# Surrogate-model predictions (not first-principles results)

SrGd₂O₄(100) [Pnma]/WSe₂(0001) [P6₃/mmc] by ML-r2SCAN+rVV10 with HSE06 band edges (remark: 4f levels left out) => valence band offset E_v(SrGd₂O₄) − E_v(WSe₂) -0.1 eV
BaGe₂S₃ (space group No. 71) by ML-HSE06 => estimated VBM–CBM gap 1.3 eV